Machine-learning estimates, not calculations

{"formula": "fcc Au(100) deposited on tetragonal Ta2B(001)", "xc": "surrogate r2SCAN+rVV10", "separation work [J m⁻²]": 4.43}
{"formula": "fcc Pt(111) deposited on cubic ZnS(100)", "xc": "surrogate r2SCAN+rVV10", "remark": "this method failed a lab check: work of separation", "separation work [J m⁻²]": 2.26}
{"formula": "hexagonal YGa2(10-11) deposited on tetragonal NbAs(103)", "xc": "surrogate r2SCAN+rVV10", "separation work [J m⁻²]": 1.82}
{"formula": "orthorhombic PtGe2(010) deposited on bcc Ra(110)", "xc": "surrogate r2SCAN+rVV10", "separation work [J m⁻²]": 1.78}